# Values estimated by a neural network for possibly hypothetical materials (not first-principles results)

amorphous Zr₀.₂Si₀.₈O₂/InGaAs₂ interface / ML-r2SCAN with hybrid band edges (remark: a learned potential made the glass; this method failed a lab check) / conduction band offset (CBO, Si₀.₈Zr₀.₂O₂ relative to InGaAs₂) 4.21 eV
Sr₃Pt₃Al₈ (space group C2/m) / ML-r2SCAN / enthalpy of formation -0.72 eV/atom